Crystal; Symmetry; Case; Theory; Result
LaMg2Co9(0001) surface; R-3m; -; ML-r2SCAN meta-GGA; adsorption energy of F by r2SCAN -2.04 eV
CoOs2Ir; I4/mmm; (001) surface; ML-RPBE; adsorption energy of O by RPBE -0.02 eV
Hf15Ni6Sn4O2; C2/m; (010) surface; ML-r2SCAN meta-GGA; adsorption energy of H by r2SCAN -1.27 eV
W4Si3(1 0 2) surface; P4/nmm; -; ML-RPBE; adsorption energy of O by RPBE -1.24 eV
LaMgNi2; Pnma; (001) surface; ML-RPBE; adsorption energy of N by RPBE -0.69 eV
InGa2Si5As4(1 2 3) surface; Immm; -; ML-RPBE; adsorption energy of C by RPBE 3.19 eV
uranium(0 1 1) surface; Cmcm; -; ML-RPBE; adsorption energy of H by RPBE -0.42 eV
Ti5Fe4Ga(1 0 2) surface; P4/mmm; -; an ML model of the study of adsorption in HSE06+D4 (starting from r2SCAN's structures); adsorption energy of CO by HSE06+D4 -3.02 eV
Cu2CdGeTe3O(0 1 0) surface; Cm; -; ML-RPBE; adsorption energy of C by RPBE 4.34 eV
Cu7Au(1 1 1) surface; Fm-3m; -; an ML model of the study of adsorption in HSE06+D4 (starting from r2SCAN's structures); adsorption energy of CO by HSE06+D4 -0.92 eV
ScAu2Al(0 1 0) surface; Cmcm; -; ML-RPBE; adsorption energy of N by RPBE -0.38 eV
La4310(1 0 7) surface; I4/mmm; -; an ML model of the study of adsorption in HSE06+D4 (starting from r2SCAN's structures); adsorption energy of S by HSE06+D4 -0.78 eV
Co2SnGeN4(0 1 0) surface; Pc; -; an ML model of the study of adsorption in HSE06+D4 (starting from r2SCAN+rVV10's structures); adsorption energy of S by HSE06+D4 -0.63 eV
defect chalcopyrite zinc aluminum selenide(1 0 0) surface; -; -; an ML model of the study of adsorption in HSE06 (starting from r2SCAN's structures); adsorption energy of OH by HSE06 0.30 eV
Ag2CdSnS4(1 0 0) surface; I-4; -; an ML model of the study of adsorption in HSE06+D4 (starting from r2SCAN+rVV10's structures); adsorption energy of O by HSE06+D4 1.75 eV
LiPuO2(PO4); P-1; (0 1 1) surface; ML-r2SCAN meta-GGA; adsorption energy of F by r2SCAN 1.26 eV